Surrogate-model predictions

When the Nb_Si-Sc_Si complex in 4H-SiC is calculated with ML-HSE06 (remark: shallow levels aren't counted), the ε(0/-1) − E_V is 2.27 eV.